A fitted model's guesses for materials that may not exist (not first-principles results)

When AgTl2IrBr6 (P-3m1) is calculated with ML-r2SCAN with spin–orbit coupling, the conduction-band spin splitting is 0.0 meV.

We ran ML-r2SCAN with spin–orbit coupling on AlSiPS (P3m1) and found that its conduction-band spin splitting is 0.0 meV.

When the strontium aluminum tantalum oxide Sr<sub>4</sub>AlTaO<sub>8</sub> (Cmmm, no. 65) is calculated with ML-r2SCAN with spin–orbit coupling, the conduction-band spin splitting is 0.0 meV.

We ran ML-r2SCAN with spin–orbit coupling on the radium strontium bromide RaSrBr<sub>4</sub> (R-3m, no. 166) and found that its conduction-band spin splitting is 0.0 meV.

We ran ML-r2SCAN with spin–orbit coupling on FeSrSb<sub>3</sub>Te<sub>3</sub>O<sub>18</sub> (P2<sub>1</sub>, no. 4) and found that its conduction-band spin splitting is 0.0 meV.

When ordered Te<sub>0.5</sub>Se<sub>0.5</sub>AsRh (Pmma, no. 51) is calculated with ML-r2SCAN with spin–orbit coupling, the conduction-band spin splitting is 0.0 meV.

When the strontium actinium niobium oxide Sr<sub>2</sub>AcNbO<sub>6</sub> (P-1, no. 2) is calculated with ML-r2SCAN with spin–orbit coupling, the conduction-band spin splitting is 0.0 meV.

We ran ML-r2SCAN with spin–orbit coupling on Ba2Ag2AsP (P-6m2) and found that its conduction-band spin splitting is 0.0 meV.

We ran ML-r2SCAN with spin–orbit coupling on mercury(II) thiocyanate (Hg(SCN)<sub>2</sub>) (C2/m, no. 12) and found that its conduction-band spin splitting is 0.0 meV.

We ran ML-r2SCAN with spin–orbit coupling on potassium pentasulfide (K<sub>2</sub>S<sub>5</sub>) (C2/m, no. 12) and found that its conduction-band spin splitting is 0.0 meV.

When the barium beryllium aluminum nitride Ba<sub>2</sub>BeAl<sub>2</sub>N<sub>4</sub> (C2/m, no. 12) is calculated with ML-r2SCAN with spin–orbit coupling, the conduction-band spin splitting is 0.0 meV.

We ran ML-r2SCAN with spin–orbit coupling on ordered Ba<sub>0.5</sub>Sr<sub>0.5</sub>H<sub>4</sub>N<sub>2</sub> (Immm, no. 71) and found that its conduction-band spin splitting is 0.0 meV.

We ran ML-r2SCAN with spin–orbit coupling on Ge<sub>12</sub>H<sub>14</sub>ClNO<sub>2</sub>S (P-1, no. 2) and found that its conduction-band spin splitting is 0.0 meV.

We ran ML-r2SCAN with spin–orbit coupling on C<sub>4</sub>H<sub>14</sub>Si<sub>2</sub>O<sub>6</sub>S<sub>2</sub>Zn (C2/c, no. 15) and found that its conduction-band spin splitting is 0.0 meV.

When BaPdN<sub>2</sub>O<sub>6</sub> (C2/m, no. 12) is calculated with ML-r2SCAN with spin–orbit coupling, the conduction-band spin splitting is 0.0 meV.

When scandium(III) telluride (Sc<sub>2</sub>Te<sub>3</sub>) (C222<sub>1</sub>, no. 20) is calculated with ML-r2SCAN with spin–orbit coupling, the conduction-band spin splitting is 0.1 meV.